Formula	Symmetry	System	Method	Remark	Result
SrNb$_4$O$_{11}$	P6$_3$22, no. 182	-	ML-r2SCAN	without LO-TO splitting	highest zone-center phonon frequency 886 cm-1
amorphous Ge7Si3Te74S16	-	-	an ML model of a learned potential	-	density 5.1 g/cm³
PbInO$_4$ (110) surface	P2/c, no. 13	-	ML-r2SCAN	-	work function 6.6 eV
Ba$_{0.5}$Pb$_{0.5}$SnO$_3$/BaTi$_{0.25}$Ge$_{0.75}$O$_3$ heterojunction, strained to BaSnO$_3$ (001)	-	-	an ML model of a dielectric-dependent hybrid+SOC	this method failed a lab check	electron barrier from the first layer into the second -0.1 eV
non-crystalline Na$_{49.9}$Ga$_{14.9}$O$_{10.9}$N$_{24.3}$	-	-	ML-r²SCAN+rVV10	a learned potential made the glass	Young's modulus 40 GPa
LiYV2O6	P42/nmc	(100) surface	ML-r2SCAN	-	work function 3.9 eV
non-crystalline aluminum hafnium yttrium oxide (Al$_{0.35}$Hf$_{0.33}$Y$_{0.32}$O$_{1.665}$)	-	-	ML-r2SCAN	a learned potential made the glass	static dielectric constant 16
Sr$_2$ZrO$_4$	Pbam, no. 55	$\mathrm{Nb_{Zr}}$ center	ML-HSE06	further charges may be stable	transition level above valence band (0/-1) 5.0 eV
Ca3Sn4BiC7N12	Pm	Ca migration by the vacancy mechanism, charge: 2, path: the easiest	ML-HSE06 on a learned potential's paths	-	migration barrier 1.4 eV
Ca$_2$AlMoO$_6$	P2$_1$/c, no. 14	-	ML-r²SCAN+U	-	bulk modulus 186 GPa
non-crystalline Hf-Y-H (31 at.% Y and 17 at.% H, balance Hf, 2.322 g/cc)	-	-	ML-r²SCAN+rVV10	a learned potential made the glass	Young's modulus 71 GPa
Sr$_2$Ga$_2$Si (100) surface	C2/m, no. 12	-	ML-r2SCAN	-	surface energy 0.7 J/m2
amorphous Sn48Cr34Al13In5 oxide	-	-	ML-r²SCAN with HSE06's shift	a learned potential made the glass; this method failed a lab check	estimated Tauc gap 3.3 eV
Rb$_2$AgI$_3$	Pnma, no. 62	-	ML-HSE06	-	estimated band gap 3.8 eV
CdZnTe$_2$(100) (P$\bar{4}$m2) [zincblende (110)] deposited on HfS$_3$(001) (P2$_1$/m)	-	-	ML-r²SCAN+rVV10 with HSE06 band edges	-	valence offset (film less substrate) 1.3 eV
HfNb$_2$SiC$_5$	P$\bar{3}$m1, no. 164	$\mathrm{V_{C}}^{0}$ center, C-rich growth conditions	ML-r2SCAN	-	formation energy -0.7 eV